Estimated by a model fitted to DFT

Task: estimate the ML-estimated hybrid DFT (HSE06) result for Nb on Hf's site next to interstitial F in monoclinic HfO2 (space group P21/c) (remark: shallow levels aren't counted).
Answer: E(-1/-2) - E_VBM 4.68 eV

Task: estimate the ML-hybrid DFT (HSE06) result for Y on Ga's site next to interstitial Mn in wurtzite GaN (space group P63mc) (remark: shallow levels aren't counted).
Answer: E(+1/0) - E_VBM 2.32 eV

Task: estimate the ML-estimated hybrid DFT (HSE06) result for a C_i-Ag_Si pair in 4H-carborundum (remark: shallow levels aren't counted).
Answer: E(+1/0) - E_VBM 0.83 eV

Q: What does ML-estimated hybrid DFT (HSE06) give for Li on Al's site next to a vacancy of Al in α-Al2O3 (space group R-3c) (remark: shallow levels aren't counted)?
A: The E(+3/+2) - E_VBM is 0.08 eV.

Q: What does ML-hybrid DFT (HSE06) give for a Co_i-Zn_Zr pair in monoclinic zirconium oxide (remark: shallow levels aren't counted)?
A: The E(-2/-3) - E_VBM is 5.16 eV.